# Predictions of a model fitted to DFT for possibly hypothetical materials (not simulated directly)

Ni(001) on rutile-structured RuO₂(110) / ML-r²SCAN+rVV10 (remark: this method failed a lab check) / interfacial cleavage energy 2.8 J m-2
Au(001) on bismite-structured Bi₂O₃(1̄01) / ML-r²SCAN+rVV10 (remark: this method failed a lab check) / interfacial cleavage energy 0.7 J m-2
Cu(111) on Mo-terminated cubic perovskite-structured SrMoO₃(001) / ML-r²SCAN+rVV10 (remark: this method failed a lab check) / interfacial cleavage energy 1.7 J m-2
Ir(111) on Co2Si-structured Ni₂Si(100) / ML-r²SCAN+rVV10 (remark: this method failed a lab check) / interfacial cleavage energy 4.2 J m-2
Ni(111) on orthorhombic perovskite-structured LaScO₃(010) / ML-r²SCAN+rVV10 (remark: this method failed a lab check) / interfacial cleavage energy 1.5 J m-2
Zn(0001) on LiF(110) (rock salt structure) / ML-r²SCAN+rVV10 (remark: this method failed a lab check) / interfacial cleavage energy 0.4 J m-2
Ag(111) on B-type pentoxide-structured Nb₂O₅(100) / ML-r²SCAN+rVV10 (remark: this method failed a lab check) / interfacial cleavage energy 0.7 J m-2
Pd(111) on CuAl2-structured Ni₂B(101) / ML-r²SCAN+rVV10 (remark: this method failed a lab check) / interfacial cleavage energy 4.1 J m-2
CuAu(101) on rock salt-structured SrO(001) / ML-r²SCAN+rVV10 (remark: this method failed a lab check) / interfacial cleavage energy 0.9 J m-2
TiN(001) on Al-ended Ti2AlC(0001) (211 MAX structure) / ML-r²SCAN+rVV10 (remark: this method failed a lab check) / interfacial cleavage energy 1.4 J m-2
Ru(0001) on sinoite-structured Si₂N₂O(110) / ML-r²SCAN+rVV10 (remark: this method failed a lab check) / interfacial cleavage energy 2.2 J m-2
Ru(0001) on C40-structured VSi₂(112̄1) / ML-r²SCAN+rVV10 (remark: this method failed a lab check) / interfacial cleavage energy 4.8 J m-2
Ba(110) on NiSi(210) (MnP structure) / ML-r²SCAN+rVV10 (remark: this method failed a lab check) / interfacial cleavage energy 2.2 J m-2
Ag(111) on SiC(112̄0) (4H type) / ML-r²SCAN+rVV10 (remark: this method failed a lab check) / interfacial cleavage energy 1.9 J m-2
Sn(100) on BaO-terminated cubic perovskite-structured BaZrO₃(001) / ML-r²SCAN+rVV10 (remark: this method failed a lab check) / interfacial cleavage energy 0.6 J m-2
Os(0001) on olivine-structured BeAl₂O₄(100) / ML-r²SCAN+rVV10 (remark: this method failed a lab check) / interfacial cleavage energy 1.6 J m-2
Ag(001) on Bi2O3(−101) (bismite structure) / ML-r²SCAN+rVV10 (remark: this method failed a lab check) / interfacial cleavage energy 0.6 J m-2
CuZn(110) on rock salt-structured NbN(110) / ML-r²SCAN+rVV10 (remark: this method failed a lab check) / interfacial cleavage energy 2.7 J m-2
Cu(111) on Si-terminated caesium chloride-structured RuSi(111) / ML-r²SCAN+rVV10 (remark: this method failed a lab check) / interfacial cleavage energy 3.0 J m-2
Rh(001) on wurtzite-structured AlN(112̄0) / ML-r²SCAN+rVV10 (remark: this method failed a lab check) / interfacial cleavage energy 2.7 J m-2
Re(0001) on Ti-ended Ti5Si3(10−11) (Mn5Si3 structure) / ML-r²SCAN+rVV10 (remark: this method failed a lab check) / interfacial cleavage energy 4.4 J m-2
Nb(110) on calcium hexaboride-structured YB₆(111) / ML-r²SCAN+rVV10 (remark: this method failed a lab check) / interfacial cleavage energy 3.4 J m-2
NiAl(110) on ζ-Fe2N-structured Mo₂C(110) / ML-r²SCAN+rVV10 (remark: this method failed a lab check) / interfacial cleavage energy 3.5 J m-2
Pd(111) on lithiophosphate-structured Li₃PO₄(110) / ML-r²SCAN+rVV10 (remark: this method failed a lab check) / interfacial cleavage energy 0.7 J m-2
TiN(001) on B-terminated aluminium diboride-structured NbB₂(0001) / ML-r²SCAN+rVV10 (remark: this method failed a lab check) / interfacial cleavage energy 2.3 J m-2
Pt(111) on N-ended TaN(10−12) (tungsten carbide structure) / ML-r²SCAN+rVV10 (remark: this method failed a lab check) / interfacial cleavage energy 2.3 J m-2
Al(111) on anti-anatase-structured Mo₂N(101) / ML-r²SCAN+rVV10 (remark: this method failed a lab check) / interfacial cleavage energy 3.2 J m-2
Al₃Sc(111) on rock salt-structured ZrN(110) / ML-r²SCAN+rVV10 (remark: this method failed a lab check) / interfacial cleavage energy 2.8 J m-2
Ir(111) on Sn-terminated 211 MAX-structured Zr₂SnC(0001) / ML-r²SCAN+rVV10 (remark: this method failed a lab check) / interfacial cleavage energy 3.6 J m-2
Pd(001) on rock salt-structured HfC(001) / ML-r²SCAN+rVV10 (remark: this method failed a lab check) / interfacial cleavage energy 3.4 J m-2
Sr(111) on rock salt-structured KBr(001) / ML-r²SCAN+rVV10 (remark: this method failed a lab check) / interfacial cleavage energy 0.2 J m-2
Ce(111) on rock salt-structured KBr(001) / ML-r²SCAN+rVV10 (remark: this method failed a lab check) / interfacial cleavage energy 0.4 J m-2